Na$_{8}$UTeO$_{10}$ in No. 1 by ML-DFT (r2SCAN) -> predicted band gap 2.34 eV
Cu$_{2}$GaAlO$_{4}$ in No. 164, $\mathrm{F_{O}}$ defect by ML-r²SCAN with HSE06 band edges (remark: further charges may be stable) -> (+/0) thermodynamic transition level above the valence band edge 2.70 eV
a-ZrO$_{2}$ covered by largely disordered Tl$_{3}$Ir by ML-DFT (r2SCAN) (remark: a learned potential made the glass; this method failed a lab check) -> effective work function 3.94 eV
AgInSiTe4 in I-4, In on Si's site by ML-hybrid DFT (HSE06) (remark: further charges may be stable) -> (0/-) thermodynamic transition level above the valence band edge 0.07 eV
AgP2 in Pa-3 by ML-DFT (r2SCAN) -> mean linear CTE at 300 K 12.9 ppm/°C
Ca$_{2}$Al$_{2}$O$_{5}$ in No. 69 by ML-DFT (r2SCAN) (remark: without LO-TO splitting) -> top zone-centre optical mode 849 cm-1
RaGeTeSe6 in P312, Ge on Te's site by ML-r²SCAN with HSE06 band edges (remark: further charges may be stable) -> (0/-) thermodynamic transition level above the valence band edge 0.92 eV
In$_{4}$CuSbTeS$_{4}$ in No. 4, 300 K by ML-DFT (r2SCAN) -> monoisotopic lattice thermal conductivity 2.34 W/mK
Zr$_{5}$Si$_{3}$B in No. 193 by ML-DFT (r2SCAN) -> formation energy from the elements -0.85 eV/atom
CeFe9Si4 in I4/mcm by ML-DFT (r2SCAN) -> ħω_p 2.44 eV
monolayer SnSe2 on Rh(110) by ML-r²SCAN+rVV10 with HSE06 band edges (remark: this method failed a lab check) -> electron injection barrier 0.26 eV
amorphous Si-Ta-Ti-O-N (cation ratio Si:Ta:Ti = 63:23:14, N/(N+O) = 0.4) by an ML model of a learned potential -> specific mass 4.15 g/cc
Ce$_{3}$Ho$_{9}$ScInS$_{21}$ in No. 2, neutral $\mathrm{V_{Ce}}$ defect, in the cerium-rich limit by ML-r²SCAN+rVV10 -> defect formation energy 5.45 eV
CaHf4Si2SbTe2 in Ima2 by ML-r²SCAN+rVV10, quasi-harmonic to first order -> mean linear thermal expansion coefficient at 300 K from r2SCAN 9.3 ppm/°C
(010) Gd$_{2}$Ge$_{2}$O$_{7}$ surface in No. 1 by ML-DFT (r2SCAN) -> surface energy per unit area 1.02 J m-2
Mg$_{2}$FeO$_{4}$ in No. 65, neutral $\mathrm{V_{Mg}}$ defect, in the magnesium-rich limit by ML-DFT (r2SCAN) -> defect formation energy 8.60 eV
Ta$_{2}$Pd$_{3}$S$_{8}$ in No. 55 by ML-DFT (r2SCAN) -> valence-band hole effective mass 1.56 m_e
amorphous Fe65Bi17Zr13La5 oxide by ML-r²SCAN+rVV10 (remark: a learned potential made the glass) -> gravimetric density 6.19 g/cc
Cu(001) on Na2O(111) (antifluorite structure) by ML-r²SCAN+rVV10 with HSE06 band edges -> electron injection barrier 2.47 eV
CaZnSi$_{2}$O$_{6}$ in No. 15, $\mathrm{Li_{Ca}}$ defect by ML-hybrid DFT (HSE06) (remark: further charges may be stable) -> (0/-) thermodynamic transition level above the valence band edge 0.71 eV
P-4m2 HgCdTe2(001) [zincblende (100)] on R3m InSe(0001) by ML-r²SCAN+rVV10 (remark: this method failed a lab check) -> interface separation energy 0.21 J m-2
(012) Cu$_{2}$PdAl surface in No. 11 by ML-DFT (r2SCAN) -> vacuum work function 4.73 eV
ScPtZnGa in No. 216 by ML-DFT (r2SCAN) -> formation energy from the elements -0.76 eV/atom
Sr$_{7}$LaAl$_{9}$Cu$_{2}$Pd$_{17}$ in No. 119 by ML-DFT (r2SCAN) (remark: without LO-TO splitting) -> top zone-centre optical mode 319 cm-1
indium neodymium telluride InNd4Te3 in I4/mmm, #139 by ML-r²SCAN+rVV10 -> G 32.4 GPa
Y$_{8}$Ag$_{2}$Sn in No. 12 by ML-DFT (r2SCAN) -> ħω_p 1.68 eV
RaCoOS in P63mc, (21-30) surface by ML-r²SCAN+rVV10 -> surface energy per unit area 0.76 J m-2
Hf3VGa2N2 in P3m1 by ML-DFT (r2SCAN) -> formation energy from the elements -1.13 eV/atom
Cs$_{2}$CuRuBr$_{6}$ in No. 164 by ML-r²SCAN+rVV10 -> predicted band gap 0.27 eV
amorphous As18Ge6S76 by ML-DFT (r2SCAN) (remark: a learned potential made the glass) -> ε$_{s}$ 6.36
a-HfSiO$_{4}$ covered by Sr$_{3}$C by ML-DFT (r2SCAN) (remark: a learned potential made the glass; this method failed a lab check) -> effective work function 3.65 eV
CsY3Hf2O9 in R-3m by ML-hybrid DFT (HSE06) -> optical dielectric constant 3.60